Estimates, from a fitted model

Columns: ML-estimated Hill shear modulus [GPa]; ML-estimated bulk modulus [GPa]
SiC₀.₉₃₅₆Ge₀.₀₈₁₄B₀.₀₁₅: 171 201
SN₂: 5.6 8.9
Mn₃B₂(GeO₄)₃: 66 143
gadolinium disilicide: 43.5 91
scandium sesquiselenide: 33.8 56
Y0.6Sm0.4B2C2: 99 123
Zr₂RhC: 67 168
I4/mmm Gd2SrAl2S7: 33.3 67
Sn2Mo2SeS5: 26.7 45.2
AgNbCl₆: 7.7 17.0
EuCoO₃: 85 177
Eu₂Ag₂H₃Br₃: 14.1 30.4
Co₀.₀₈Pt₀.₉₂O₂: 74 205
La₂GaPt₉: 67 176
ZrS₃O₈: 17.6 24.1
Nb₂AlB: 122 182
Ho2Ta2O7Br2: 43.5 93
NdCo4.13Ga7.87: 65 120
Sm₂CdGe₂: 49.6 77
Si0.1Re0.9: 150 351
Ta₀.₉Nb₀.₁C₀.₉₉: 221 344
P63/mmc Ti4AlO3: 96 184
Ca5MnGe9Co9O33: 45.2 112
Ga₄As₃: 39.8 63